Estimates, from a fitted model

Columns: ML-estimated bulk modulus [GPa]; ML-estimated volume per atom [Å³]
Ag4 Eu1 Pr1 Sb3, 58 24.2
As2 S2 Se1, 15.8 24.3
Te₀.₉₈Se₀.₀₂, 19.5 33.9
Cr1 P1 Rh1, 178 13.19
Li1 Rh1 Se2, 62 17.90
P2 Re1, 219 14.45
Nb6 Sr1, 119 20.3
F6 Mn1 Ni1 Rb2, 75 14.49
Er₀.₈₈Mn₁.₁₂O₃, 169 11.71
Mg6Zr4Cr8Si13, 120 15.28
C₀.₄Ni₀.₆, 216 9.08
Cu1 F4 Li2, 55 10.25
TiTaFeC, 222 12.49
As1 Bi3 In3 Rb3 Se12, 22.3 30.8
Ge1 Zn1, 66 18.66
Ni₀.₂Pd₀.₈, 187 14.06
C1 F3, 6.6 13.19
Ba1 H3 La1 Ni1 O10 P2, 77 11.43
Ge1 Ta7, 208 17.70
monoclinic Mn1 O8 V2 Zn2 [P2₁/m, monoclinic], 98 12.36
Hf3 Mn8 Ta1, 158 14.33
As1 Ca1 F1 Zn1, 66 17.76
orthorhombic LiSc₀.₉₉Cr₀.₀₁SiO₄ [Pnma, orthorhombic], 124 10.75
Au2 F8 Mn1, 24.0 14.23